Surrogate-model predictions

| Compound | Theory | Remark | Ideal work of separation [J m⁻²] |
|---|---|---|---|
| ZnCl2(010) (Pna2_1) covered by CdSiAs2(101) (I-42d) | ML-r2SCAN+rVV10 | - | 0.5 |
| Im-3m Na(110) on Ibam Ba2ZnAs2(010) | ML-r2SCAN+rVV10 | this method failed a lab check: work of separation | 0.4 |
| Xe(110) (Fm-3m) covered by K2Se(110) (Fm-3m) | ML-r2SCAN+rVV10 | - | 0.1 |
| ZrRu(111) (Pm-3m) covered by Pt2Si(112) (I4/mmm) | ML-r2SCAN+rVV10 | - | 4 |
| P4/mmm CuAu(101) on R-3m PdCoO2(01-12) | ML-r2SCAN+rVV10 | - | 1.8 |
| Pnma PtGe(101) on Pm-3m TlCl(110) | ML-r2SCAN+rVV10 | this method failed a lab check: work of separation | 0.8 |
| BiFeO3(11-20) (R3c) covered by RbGeI3(110) (Pm-3m) | ML-r2SCAN+rVV10 | - | 0.6 |
| PtTe(0001) (R-3m) covered by YGa2(10-11) (P6/mmm) | ML-r2SCAN+rVV10 | - | 1.1 |